Cu(111) on Ti-ended Ti3SiC2(0001) (312 MAX structure)
functional: ML-r²SCAN+rVV10
remark: this method failed a lab check
reversible work per unit area to separate the interface into two free surfaces: 4.22 J/m2

Sb(01-12)/1L-MoS<sub>2</sub> contact
functional: ML-r²SCAN+rVV10 with HSE06 band edges
remark: this method failed a lab check
n-SBH: 0.33 eV

Cd<sub>2</sub>CoNi<sub>2</sub>Sn<sub>4</sub>Se<sub>6</sub>S<sub>3</sub> (space group P-1)
functional: ML-HSE06 with spin-orbit coupling where it matters, averaged at 300 K, over all directions
HSE06 mean hole effective mass m<sub>h</sub>*: 0.78 m₀

interface of In<sub>0.125</sub>Ga<sub>0.875</sub>As<sub>0.25</sub>Sb<sub>0.75</sub> with InAs, pseudomorphic on InAs(001)
functional: ML-HSE06 + SOC
remark: this method failed a lab check
electron barrier from In<sub>0.125</sub>Ga<sub>0.875</sub>As<sub>0.25</sub>Sb<sub>0.75</sub> into InAs: -0.57 eV

non-crystalline Y<sub>19.2</sub>Al<sub>12.4</sub>Bi<sub>8.4</sub>O<sub>60</sub>
functional: ML-r²SCAN with HSE06's shift
remark: a learned potential made the glass; this method failed a lab check
estimated Tauc band gap: 3.95 eV

Y<sub>4</sub>MnFe<sub>2</sub>SiGe<sub>4</sub>C<sub>2</sub>(010) surface (space group Pmm2)
functional: ML-r²SCAN
surface energy per unit area: 1.48 J/m2

C18H13Cl2NO2 (space group P-1)
functional: ML-r²SCAN+rVV10
bulk elastic modulus: 12.6 GPa

MgSiAs2 (space group I-42d), Co on Mg's site
functional: ML-r²SCAN with HSE06 band edges
remark: further charges may be stable
(+1/0) donor level above the valence band: 0.04 eV